Machine-learning estimates for known or invented materials

formula & space group & case & functional & result \\
\hline
La9Cu4Si12W2 & I222, no. 23 & (010) surface plane & an ML model of the study of adsorption in HSE06+D4 (starting from r²SCAN's structures) & ΔE_ads(CO) at the HSE06-D4 level -1.9 eV \\
niobium manganese silicide (Nb4Mn4Si7) & I4/mmm, no. 139 & (100) surface plane & ML-RPBE & OH adsorption energy (RPBE) -1.3 eV \\
MnCu6Zn & C2/m & (10-1) surface & ML-RPBE & OH adsorption energy (RPBE) -0.2 eV \\
Y2O2(CN2) & P63/mmc & (10-10) surface & an ML model of the study of adsorption in HSE06 (starting from r²SCAN's structures) & ΔE_H* (HSE06) 1.1 eV \\
strontium zinc titanium oxide (SrZn2Ti2O7) & Cmc2_1, no. 36 & (100) surface plane & ML-DFT-r2SCAN & ΔE_CO* (r2SCAN) -0.6 eV \\
Hf6V6NiAs4Ir & P-62m, no. 189 & (11-21) surface plane & ML-RPBE & RPBE-calculated hydrogen adsorption energy ΔE_H* -1.1 eV \\
PtCuBe2 & P4/mmm & (113) surface & ML-DFT-r2SCAN & DFT-r2SCAN adsorption energy of atomic nitrogen -0.7 eV \\
palladium selenide (Pd5Se8) & F-43m, no. 216 & (111) surface plane & ML-RPBE & CO adsorption energy (RPBE) -0.9 eV \\
Ti3SiC2 & P6_3/mmc, no. 194 & (10-10) surface plane & an ML model of the study of adsorption in HSE06 (starting from r²SCAN's structures) & E_ads of NH3 (HSE06) -1.0 eV \\
intermetallic GaNi4Be & P4/nmm, no. 129 & (113) surface plane & ML-DFT-r2SCAN & DFT-r2SCAN adsorption energy of atomic hydrogen -0.9 eV \\
rhodium tin germanide (Rh3Sn2Ge) & P2_1/c, no. 14 & (100) surface plane & ML-DFT-r2SCAN & ΔE_CH3* (r2SCAN) 0.6 eV \\
InTi3N2 & P63/mmc & (0001) surface & ML-DFT-r2SCAN & DFT-r2SCAN adsorption energy of atomic hydrogen -1.4 eV \\
lanthanum scandium oxide (LaScO3) & Pm-3m, no. 221 & (211) surface plane & ML-DFT-r2SCAN & DFT-r2SCAN adsorption energy of atomic hydrogen 0.4 eV \\
aluminum bismuth platinum nitride (AlBiPtN) & R3m, no. 160 & (11-20) surface plane & ML-DFT-r2SCAN & DFT-r2SCAN adsorption energy of atomic hydrogen -0.6 eV \\
calcium aluminum vanadium germanide (Ca2Al4V15Ge5) & P-6m2, no. 187 & (10-10) surface plane & ML-RPBE & RPBE-calculated hydrogen adsorption energy ΔE_H* -0.9 eV \\
intermetallic UPt2Ga & Pnma, no. 62 & (100) surface plane & ML-DFT-r2SCAN & ΔE_CO* (r2SCAN) -1.2 eV \\